Surrogate-model predictions

I4/mcm Zr$_2$Ni(110) grown on P6$_3$mc gallium nitride (10-10) by surrogate r²SCAN+rVV10 (remark: this method failed a lab check: work of separation) → work of separation 3.14 J/m²
Fm-3m barium selenide (100) grown on Pm-3m Ca$_3$PN(100) by surrogate r²SCAN+rVV10 → work of separation 0.77 J/m²
beryllium(0001)/layered boron nitride-structured boron nitride (0001) by surrogate r²SCAN+rVV10 (remark: this method failed its lab check) → work of separation 0.31 J/m²
Fm-3m gadolinium antimonide (100) grown on Pnma lanthanum yttrium oxide (100) by surrogate r²SCAN+rVV10 (remark: this method failed a lab check: work of separation) → work of separation 1.28 J/m²
I4/m Zr$_5$Te$_4$(110) grown on Fm-3m platinum(110) by surrogate r²SCAN+rVV10 → work of separation 3.01 J/m²
Al$_3$Sc(111)/strontium oxide (001) by surrogate r²SCAN+rVV10 (remark: this method failed a lab check: a work of adhesion's change between two substrates) → work of separation 0.79 J/m²
F-43m InP(110) on Ima2 Ba2In2O5(100) by surrogate r²SCAN+rVV10 → work of separation 1.82 J/m²
I4/mcm copper dialuminide (110) grown on P4/nmm AgLaOS(001) by surrogate r²SCAN+rVV10 (remark: this method failed a lab check: work of separation) → work of separation 1.86 J/m²
Im-3m Ta(100) on Fm-3m InTe(100) by surrogate r²SCAN+rVV10 → work of separation 2.27 J/m²
Fm-3m terbium nitride (100) grown on Fm-3m rubidium fluoride (100) by surrogate r²SCAN+rVV10 → work of separation 0.39 J/m²
I4/mmm NbGa$_3$(101) grown on P6$_3$/mmc boron nitride (0001) by surrogate r²SCAN+rVV10 (remark: this method failed a lab check: work of separation) → work of separation 0.33 J/m²
Pm-3m MgAu(100) on Pm-3n Nb3Ge(100) by surrogate r²SCAN+rVV10 → work of separation 3.04 J/m²
P63/mmc Ti(10-11) on Pnma ZrGe(010) by surrogate r²SCAN+rVV10 → work of separation 3.61 J/m²
P4/mmm CoPt(001) grown on P6/mmm NdGa$_2$(0001) by surrogate r²SCAN+rVV10 → work of separation 4.04 J/m²
R-3m Ti$_5$Al$_2$C$_3$(0001) grown on I-42d zinc germanium arsenide (110) by surrogate r²SCAN+rVV10 (remark: this method failed a lab check: work of separation) → work of separation 3.12 J/m²
Pm-3m rubidium auride oxide (110) grown on Ia-3 silver hexafluoroantimonate (110) by surrogate r²SCAN+rVV10 → work of separation 1.08 J/m²
P6$_3$/mmc Ti$_2$InN(10-10) grown on Im-3m iron(110) by surrogate r²SCAN+rVV10 → work of separation 2.53 J/m²
R3m MoS2(0001) on R-3m Ba3V2O8(0001) by surrogate r²SCAN+rVV10 → work of separation 0.32 J/m²
Im-3m V(100) on Im-3m Na(111) by surrogate r²SCAN+rVV10 → work of separation 0.99 J/m²
Pm-3m CoAl(110) on P-43m Cu3NbSe4(110) by surrogate r²SCAN+rVV10 (remark: this method failed a lab check: work of separation) → work of separation 1.38 J/m²
Fd-3m YIr2(100) on Fd-3m YPt2(100) by surrogate r²SCAN+rVV10 → work of separation 4.96 J/m²
I4/mcm Hf$_2$Ge(101) grown on P-42$_1$m barium trisulfide (101) by surrogate r²SCAN+rVV10 (remark: this method failed a lab check: work of separation) → work of separation 2.31 J/m²
P-3m1 calcium magnesium nitride (0001) grown on P-3m1 magnesium iodide (0001) by surrogate r²SCAN+rVV10 → work of separation 0.22 J/m²
Ni(111) on SiO2(0001) (quartz structure) by surrogate r²SCAN+rVV10 (remark: this method failed a lab check: a work of adhesion's change between two substrates) → work of separation 0.36 J/m²
I-42d CuInS2(101) on Fm-3m RbH(110) by surrogate r²SCAN+rVV10 → work of separation 1.12 J/m²
P-3m1 SnS2(0001) on F-43m BeSe(110) by surrogate r²SCAN+rVV10 → work of separation 0.18 J/m²
Pm-3m PdCu3(111) on Cmcm ZrGe2(010) by surrogate r²SCAN+rVV10 → work of separation 3.1 J/m²
P4/nmm zirconium monosulfide (001) grown on Ama2 Sr$_2$SnS$_4$(100) by surrogate r²SCAN+rVV10 (remark: this method failed a lab check: work of separation) → work of separation 0.42 J/m²
P4$_2$/mnm ruthenium dioxide (110) grown on P6$_3$/mmc Zr$_2$InN(10-10) by surrogate r²SCAN+rVV10 → work of separation 2.92 J/m²
P-4m2 AlGaAs$_2$(100) [zincblende (110)] grown on Fm-3m nickel oxide (100) by surrogate r²SCAN+rVV10 → work of separation 0.93 J/m²
Pt$_3$Sn(111)/calcium molybdate (112) by surrogate r²SCAN+rVV10 (remark: this method failed a lab check: a work of adhesion's change between two substrates) → work of separation 0.66 J/m²
I4/mcm pentaniobium trisilicide (101) grown on I-43m Pd$_{16}$S$_7$(110) by surrogate r²SCAN+rVV10 → work of separation 3.91 J/m²